Calculated results with some random noise added

- zinc oxide, complex formed by a Mg substitutional on Zn and an Al substitutional on Zn: approximate HSE06 hybrid DFT binding energy (positive if they attract) (between neutral defects) 0 eV
- α-Al2O3 [R-3c], Ca on Al's site next to N on O's site: approximate HSE06 hybrid DFT binding energy (positive if they attract) (Ca_Al(-1) + N_O(+1) → Ca_Al–N_O(0)) 1.14 eV
- gallium nitride, complex formed by a missing Ga atom and a Mn substitutional on Ga: approximate HSE06 hybrid DFT binding energy (positive if they attract) (between neutral defects) 0.98 eV
- HfO2 [Pca21], Mg on Hf's site next to Ta on Hf's site: approximate HSE06 hybrid DFT binding energy (positive if they attract) (Mg_Hf(-2) + Ta_Hf(+1) → Mg_Hf–Ta_Hf(-1)) 0.48 eV
- 2H-tungsten diselenide, complex formed by interstitial H and a Ta substitutional on W: approximate HSE06 hybrid DFT binding energy (positive if they attract) (between neutral defects) 1.92 eV
- rhombohedral lanthanum aluminate, complex formed by a missing O atom and a Ca substitutional on La: approximate HSE06 hybrid DFT binding energy (positive if they attract) (Ca_La(0) + v_O(+2) → Ca_La–v_O(+2)) 0.38 eV
- 4H-silicon carbide, complex formed by interstitial N and a C-on-Si antisite defect: approximate HSE06 hybrid DFT (remark: C_Si–N_i(-1) can rearrange into a lower defect; C_Si–N_i can rearrange into a lower defect; N_i can rearrange into a lower defect) binding energy (positive if they attract) (C_Si(0) + N_i(-1) → C_Si–N_i(-1)) 1.67 eV
- β-Si3N4 [P63/m], C on Si's site next to Hf on Si's site: approximate HSE06 hybrid DFT binding energy (positive if they attract) (C_Si(+1) + Hf_Si(0) → C_Si–Hf_Si(+1)) 1.06 eV
- cadmium telluride, complex formed by a missing Te atom and an As substitutional on Te: approximate HSE06 hybrid DFT binding energy (positive if they attract) (As_Te(-1) + v_Te(+2) → As_Te–v_Te(+1)) 0.59 eV
- beta-Ga2O3 [C2/m], Sn on Ga's site next to interstitial O: approximate HSE06 hybrid DFT (remark: Sn_Ga–O_i(+1) is lower with its parts further apart) binding energy (positive if they attract) (Sn_Ga(+1) + O_i(0) → Sn_Ga–O_i(+1)) -0.15 eV
- BN [F-43m], C on N's site next to Mg on B's site: approximate HSE06 hybrid DFT binding energy (positive if they attract) (between neutral defects) 2.21 eV